ML estimates for real and hypothetical materials:

[ML-r²SCAN] Rb6Na3AlSb2As2 in P1: density = 3.3 g/cm³
[ML-r²SCAN] Ag15BiSb4 in P4/mmm: density = 10 g/cm³